ML-r2SCAN with HSE06 band edges predicts that Cr3Si on GaN(000-1) (remark: this method failed a lab check) has an n-type SBH of 0.61 eV.